Predictions of a model fitted to DFT for possibly hypothetical materials (not simulated directly).

- monolayer ZrSe3 on Ni(111): ML-r2SCAN+rVV10 unrelaxed separation energy per unit area 1.89 J/m^2
- Cs$_2$KNbSe$_4$ (space group I$\bar{4}$2m, tetragonal): ML-HSE06 estimated E$_g$ 2.68 eV
- K$_3$YU$_2$O$_9$ (space group P$\bar{3}$m1, trigonal): ML-r2SCAN estimated E$_g$ 2.18 eV
- (101) tricalcium aluminate surface (space group I4/mmm, tetragonal), from the bulk band edges: ML-r2SCAN ionization energy 4.82 eV
- Nb$_5$Si$_3$Ga (space group P6$_3$/mcm, hexagonal), neutral Ga-site vacancy, Ga-rich conditions: ML-r2SCAN formation energy 1.28 eV
- (11$\bar{2}$2) VBe$_2$ surface (space group P6/mmm, hexagonal): ML-PBEsol electron work function 4.52 eV
- tricadmium silicate (space group P$\bar{4}$3m, cubic): ML-r2SCAN m$_e$* 0.262 m_e
- non-crystalline aluminum titanium tantalum oxide (Al$_{0.41}$Ti$_{0.35}$Ta$_{0.24}$O$_{1.915}$): ML-r2SCAN with HSE06's shift (remark: a learned potential made the glass; this method failed a lab check) estimated Tauc-plot optical bandgap 4.31 eV
- AgPb$_3$SiSe$_4$Br$_3$ (space group P6$_3$, hexagonal), I substitutional on Se: an ML model of the study of a defect (r2SCAN, against HSE06's band edges, with one trapped carrier's self-interaction removed) (remark: further charges may be stable) E$_f$(defect) at E$_F$ = (E$_V$ + E$_C$)/2 for the most favorable chemical potentials 1.23 eV
- LaBO$_3$ (100) deposited on BiO$_2$ (001): ML-r2SCAN+rVV10 with HSE06 band edges valence band discontinuity ΔE$_v$ (positive if higher in LaBO$_3$) 0.09 eV
- Hf10Ti2B2Ru (space group P-62m): ML-r2SCAN bulk modulus B 131 GPa
- NdCd (100)/GaAs (111)B stack: ML-r2SCAN+rVV10 with HSE06 band edges (remark: this method failed a lab check; 4f levels left out) E$_c$ − E$_F$ at the interface 0.71 eV
- zinc diphosphide (space group Pm, monoclinic), Ge substitutional on P: ML-HSE06 (remark: further charges may be stable) (−/0) acceptor level above the valence band 0.75 eV
- 2L-VRuS$_4$: ML-r2SCAN+rVV10 (remark: this method failed a lab check) work of adhesion (W$_{ad}$) 0.378 J/m^2
- Ag$_2$CdSiTe$_2$Se$_2$ (space group Fmm2, orthorhombic): ML-r2SCAN+rVV10 estimated E$_g$ 0.47 eV
- CaYAgSe3 (space group Cmcm): ML-r2SCAN ε$_{elec}$ from r2SCAN 7.02
- (201) Fe$_4$Pt$_5$Al$_{10}$ surface (space group Pmma, orthorhombic): ML-r2SCAN surface energy σ 1.66 J/m^2
- La$_2$CuAu$_3$Pd$_4$ (space group P$\bar{4}$m2, tetragonal): ML-r2SCAN plasma energy 3.60 eV
- Ni$_2$CoSe$_4$ (space group C2/m, monoclinic): ML-r2SCAN estimated E$_g$ 0.00 eV
- TlSbTe$_2$ (0001) deposited on GeSb$_2$Te$_4$ (0001): ML-r2SCAN+rVV10 with HSE06 band edges valence band discontinuity ΔE$_v$ (positive if higher in TlSbTe$_2$) 0.46 eV
- Al (110)/BaGeO$_3$ (001) stack: ML-r2SCAN+rVV10 with HSE06 band edges (remark: this method failed a lab check) E$_c$ − E$_F$ at the interface 0.31 eV
- non-crystalline Ge-Se-Sb (28 at.% Se and 10 at.% Sb, balance Ge): ML-r2SCAN with HSE06's shift (remark: a learned potential made the glass; this method failed a lab check) estimated Tauc-plot optical bandgap 0.43 eV
- non-crystalline Zr-Ge-O (cation ratio Zr:Ge = 56:44): ML-r2SCAN+rVV10 (remark: a learned potential made the glass) formation energy -2.80 eV per atom
- Ca (111) coating on rutile-type OsO$_2$ (101): ML-r2SCAN+rVV10 (remark: this method failed a lab check) separation work 3.68 J/m^2